Estimates, from a fitted model

# ML-estimated point of fusion [K]; ML-estimated bulk modulus K [GPa]; ML-estimated formation enthalpy [eV/atom]; ML-estimated Debye temperature θ_D [kelvins]; ML-estimated highest phonon frequency [cm-1]
TeBr (space group Aea2) | 441 14 -0.24 129 194
SrCs$_{2}$Mg(PO$_{4}$)$_{2}$ | 1464 59 -2.93 374 1082
SeNi5 | 1333 160 -0.12 351 280
Ba2SnGeN4 (space group Pmn21) | 1591 100 -0.65 331 769
Ba2AlSiN | 1360 48 -0.69 261 658
H3BN2 | 485 17 -0.50 439 3780
Cs$_{2}$SnTe$_{4}$Hg | 900 15 -0.68 114 196
K$_{4}$Se$_{3}$ | 926 20 -1.16 192 210